CaAs2O4 (P42/mbc)
functional: ML-r2SCAN shifted to the HSE06 gap
theoretical maximum power conversion efficiency of a 0.5 μm thick solar cell from direct absorption: 0.0 %

monoclinic Cs3FeF6 (P21/c)
functional: ML-r2SCAN+U shifted to the HSE06 gap
theoretical maximum power conversion efficiency of a 0.5 μm thick solar cell from direct absorption: 0.0 %

orthorhombic SmBSn2O7 (Imma)
functional: ML-r2SCAN shifted to the HSE06 gap + spin-orbit coupling
theoretical maximum power conversion efficiency of a 0.5 μm thick solar cell from direct absorption: 0.0 %

trigonal Cs3Bi2Cl6F3 (P-3m1)
functional: ML-r2SCAN shifted to the HSE06 gap + spin-orbit coupling
theoretical maximum power conversion efficiency of a 0.5 μm thick solar cell from direct absorption: 1.7 %

rhombohedral RbTeF6 (R-3m)
functional: ML-r2SCAN shifted to the HSE06 gap
theoretical maximum power conversion efficiency of a 0.5 μm thick solar cell from direct absorption: 1.4 %

rhombohedral Ba3Cr2Te2S4 (R-3m)
functional: ML-r2SCAN shifted to the HSE06 gap + spin-orbit coupling
theoretical maximum power conversion efficiency of a 0.5 μm thick solar cell from direct absorption: 19.7 %

cubic NbRuCuGe (F-43m)
functional: ML-r2SCAN shifted to the HSE06 gap
theoretical maximum power conversion efficiency of a 0.5 μm thick solar cell from direct absorption: 6.7 %

monoclinic ZrTl4SnHg2Te8 (C2/c)
functional: ML-r2SCAN+rVV10 shifted to the HSE06 gap
theoretical maximum power conversion efficiency of a 0.5 μm thick solar cell from direct absorption: 17.0 %